| formula | symmetry | case | functional | remark | result |
|---|---|---|---|---|---|
| amorphous Al68Sb32 oxide | - | - | an ML model of a learned potential | - | mass density (ρ) 3.73 g/cm^3 |
| rhombohedral Pt₂Ag₃ | R3̄m | - | ML-DFT (r2SCAN) | - | bulk modulus B0 161 GPa |
| orthorhombic Sc₃CSb | Cmcm | - | ML-DFT (r2SCAN) | - | rigidity modulus 64 GPa |
| CoSi₂ (111)–phosphorene monolayer interface | - | - | ML-r2SCAN+rVV10 | - | Wad (unrelaxed) 1.28 J/m^2 |
| Ca2CuCoN2 | P42/mnm | (113) surface | ML-DFT (r2SCAN) | - | surface energy 1.43 J/m^2 |
| KSnSb | P3m1 | temperature: 300 | ML-DFT (r2SCAN) | - | mean κ_lat at 300 K with no phonon–isotope scattering (r2SCAN phonon BTE) 2.27 W/(m K) |
| Ca2Sb2SeS2O2 | P-1 | - | ML-DFT (r2SCAN) | without LO-TO splitting | highest Γ-point phonon frequency 591 cm^-1 |
| Ba(ClO3)2·H2O | C2/c | F on O's site | ML-DD-RSH-CAM | further charges may be stable | transition level ε(0/−) measured from the VBM 5.51 eV |
| orthorhombic AgCuGaBS₄ | P222₁ | - | ML-hybrid DFT (HSE06) | - | estimated bandgap energy 2.77 eV |
| YInO3/PbTiO3 on KTaO3(001) | - | - | an ML model of a dielectric-dependent hybrid+SOC | this method failed a lab check | conduction band offset (PbTiO₃ relative to YInO₃) -1.51 eV |
| trigonal Y₃SeBr₇ | P3m1 | - | ML-hybrid DFT (HSE06) | - | estimated bandgap energy 4.18 eV |
| orthorhombic NaAc₄AuO₈ | Cmmm | Dy-for-Au substitution, in the growth that favours it most | ML-r2SCAN with HSE06 band edges | further charges may be stable | energy of defect formation with the Fermi level at the gap centre 1.44 eV |
| monoclinic Hg₂Sn₂SbP₃ (201̄) surface | C2 | from the bulk band edges | ML-hybrid DFT (HSE06) | - | ionisation energy 4.85 eV |
| orthorhombic BaCa₂O₃ (001) surface | Immm | - | ML-DFT (r2SCAN) | - | ionisation energy 3.43 eV |
| C15 ScNi₂ (111) deposited on rhombohedral Bi₂Te₃ (0001) | - | - | ML-r2SCAN+rVV10 with HSE06 band edges | this method failed a lab check | electron Schottky barrier -0.61 eV |
| La2CoNiP4Pd2 | Pm | - | ML-DFT (r2SCAN) | - | bulk modulus B0 123 GPa |